Values estimated by a neural network for real and hypothetical materials (not simulated directly):

Task: estimate the ML-r2SCAN+D4 result for the (201) surface of NbAsO4 (Pnma).
Answer: surface energy 0.53 J/m2

Task: estimate the ML-r2SCAN on a learned potential's paths result for interstitial Au diffusion in AuV2Te6 (C2/m, monoclinic) (path: the easiest).
Answer: migration barrier 0.43 eV